Surrogate-model predictions

Within estimated r2SCAN+rVV10, monoclinic Ga2O3(100) with a TiB(001) overlayer (remark: this method failed a lab check: work of separation) is found to have a work of separation of 2.47 J/m².
Rh(110) with a BaNbO3(110) overlayer was studied in estimated r2SCAN+rVV10, where its work of separation equals 2.04 J/m².
Within estimated r2SCAN+rVV10, SrTl(110) with a PdHg(110) overlayer is found to have a work of separation of 1.68 J/m².
MoN(10-10) with a CrB4(100) overlayer was studied in estimated r2SCAN+rVV10, where its work of separation equals 4.85 J/m².